compound & space group & theory & remark & result \\
\hline
SrTe$_2$F$_{10}$ & C2/c, no. 15 & ML-HSE06 & - & high-frequency dielectric constant 2.4 \\
Ag(001) bonded to TiC(110) & - & ML-r2SCAN+rVV10 & this method failed a lab check & work of separation (WoS) 2.4 J/m² \\